{"compound": "GaBa5LiN3F5", "space_group": "Pnma", "method": "ML-r²SCAN shifted to the HSE06 gap", "optical absorption edge at 1 μm⁻¹ (direct transitions only) [eV]": 2.6}